| formula | space group | case | theory | remark | result |
|---|---|---|---|---|---|
| PbHfO3/NaSbO3 on a (001) Ba0.5Ca0.5TiO3 substrate | - | - | an ML model of a dielectric-dependent hybrid + spin-orbit coupling | this method failed a lab check | conduction band discontinuity ΔE_c (positive if higher in NaSbO3) -1.40 eV |
| Zr2Ag contact on 3C-SiC (100) | - | - | ML-r²SCAN with HSE06 band edges | this method failed a lab check | electron injection barrier 0.26 eV |
| calcium orthovanadate | R-3m, #166 | Sr_Ca center | ML-hybrid DFT (HSE06) | further charges may be stable | E(+/0) - E_VBM 0.67 eV |
| HfNa2IBr5 | I4mm, #107 | - | ML-r²SCAN+rVV10 | - | predicted energy band gap 2.88 eV |
| TaBiCl8 | Pnma, #62 | (101) face | ML-r²SCAN+rVV10 | - | VBM depth below vacuum 8.06 eV |
| B3Se4 | R-3m, #166 | one boron and one selenium atom with their lattice sites swapped, charge: 0 | ML-r²SCAN+rVV10 | - | formation energy of a pair of neighbouring anti-site defects 3.97 eV |
| ZnSi/ZrO2 | - | - | ML-DFT (r2SCAN) | a learned potential made the glass | unrelaxed W_sep 1.40 J/m^2 |
| Al0.0625Ga0.9375As0.3125P0.6875/Al0.0625Ga0.9375As on a (001) GaAs substrate | - | - | ML-HSE06 + spin-orbit coupling | this method failed a lab check | valence band discontinuity ΔE_v (positive if higher in Al0.0625Ga0.9375As0.3125P0.6875) -0.18 eV |